Estimates for ideal, clean interfaces

GeS(100) with a Nb3Sn(111) overlayer
functional: ML-r2SCAN+rVV10
remark: this method failed a lab check: work of separation
work of separation: 2.5 J/m2

YSi(010) with a Pt3Ge2(001) overlayer
functional: ML-r2SCAN+rVV10
work of separation: 2.4 J/m2

B6P(10-11) with an InP(110) overlayer
functional: ML-r2SCAN+rVV10
work of separation: 2.3 J/m2

I41/amd YPO4(100) on R-3m LiRhO2(0001)
functional: ML-r2SCAN+rVV10
work of separation: 0.6 J/m2